A fitted model's guesses.

Ba2SnSe3F2 (space group Pnma) (at 300 K) was studied in ML-r2SCAN+rVV10, where its monoisotopic lattice thermal conductivity equals 1.92 W m⁻¹ K⁻¹.
Within ML-r2SCAN+rVV10, orthorhombic sodium tetrachlorobismuthate (NaBiCl4) (space group Pbcn, orthorhombic) (calculated at 300 K) is found to have a monoisotopic lattice thermal conductivity of 0.67 W m⁻¹ K⁻¹.
Within ML-r2SCAN, NdSiF7 (space group P21/c) (at 300 K) is found to have a monoisotopic lattice thermal conductivity of 2.24 W m⁻¹ K⁻¹.
Within ML-r2SCAN, tetragonal YbScSiI3Cl3 (space group P-4m2, tetragonal) (calculated at 300 K) is found to have a monoisotopic lattice thermal conductivity of 0.73 W m⁻¹ K⁻¹.
Within ML-r2SCAN, tetragonal Na8Zn3Cu4Te7S2 (space group I-42m, tetragonal) (temperature: 300) is found to have a mean κ_lat at 300 K with no phonon–isotope scattering (r2SCAN phonon BTE) of 0.80 W m⁻¹ K⁻¹.
monoclinic La6HfVTe6O6 (space group P21/c, monoclinic) (calculated at 300 K) was studied in ML-r2SCAN, where its monoisotopic lattice thermal conductivity equals 2.01 W m⁻¹ K⁻¹.
tetragonal iron telluride (FeTe) (space group P4/nmm, tetragonal) (calculated at 300 K) was studied in ML-r2SCAN+rVV10, where its monoisotopic lattice thermal conductivity equals 5.0 W m⁻¹ K⁻¹.
Within ML-r2SCAN, RbBPO4F (space group Cc) (at 300 K) is found to have a monoisotopic lattice thermal conductivity of 2.16 W m⁻¹ K⁻¹.